At the ML-DFT-r2SCAN level, amorphous nickel-bismuth-silicon (52 at.% Ni, 4 at.% Bi and 44 at.% Si) (remark: a learned potential made the glass; the modulus is about 15% above a fully relaxed glass's) shows a Young's modulus of 135 GPa.

At the ML-r2SCAN+rVV10 level, amorphous Hf69Ta21Zr10 oxide (remark: a learned potential made the glass) shows a Young's modulus of 139 GPa.

According to ML-r2SCAN+rVV10, amorphous Al76Ti21Hf3 oxynitride with 26% N (remark: a learned potential made the glass) has a Young's modulus of 171 GPa.

According to ML-DFT-r2SCAN, nickel-boron-phosphorus amorphous alloy (69 at.% Ni, 10 at.% B and 21 at.% P) (remark: a learned potential made the glass; the modulus is about 15% above a fully relaxed glass's) has a Young's modulus of 127 GPa.

According to ML-r2SCAN+rVV10, amorphous Ag50In40Mg10 oxide (remark: a learned potential made the glass) has a Young's modulus of 81 GPa.

At the ML-r2SCAN+rVV10 level, amorphous Sn88Ge9Zn3 oxide (remark: a learned potential made the glass) shows a Young's modulus of 122 GPa.

According to ML-r2SCAN+rVV10, a-Sn16.5Ga13.9Zn4.1In3O62.5 (remark: a learned potential made the glass) has a Young's modulus of 124 GPa.

According to ML-r2SCAN+rVV10, amorphous Ta-Al-O (cation ratio Ta:Al = 58:42) (remark: a learned potential made the glass) has a Young's modulus of 104 GPa.